Estimates, from a fitted model

Columns: ML-estimated average volume per atom [Å³]; ML-estimated thermal conductivity [W/(m K)]; ML-estimated Debye temperature θ_D [K]; ML-estimated highest zone-center phonon frequency [meV]
B0.67P0.24C0.76, 8.6, 60, 1156, 150
Sr3NiSb2O9, 12.7, 2.70, 408, 96.0
B₃H₂NO₂Rb, 14.1, 2.32, 298, 388
intermetallic ZnTi₄, 16.8, 14.7, 401, 33.6
C₁₂CrEu₃F₂₂Na, 14.1, 1.39, 227, 183
O₂₀Rb₄Si₇Sn₂, 14.1, 2.37, 492, 137
CrBiTe₃ (chromium bismuth telluride), 29, 1.07, 171, 24.9
Cu3Ta2H12S4N2O10, 10.6, 1.31, 321, 349